Estimates, from a fitted model

At room temperature, K$_{0.03}$Tl$_{3.97}$PbSe$_{3}$ has an ML-estimated fundamental band gap of 0.46 eV.
At room temperature, MnCl$_{3}$ has an ML-estimated temperature of fusion of 582 kelvins.
At room temperature, SbCl$_{6}$ has an ML-estimated incompressibility of 4.34 GPa.
At room temperature, Fe$_{0.16}$Mn$_{0.84}$ has an ML-estimated elastic constant C11 of 121 GPa.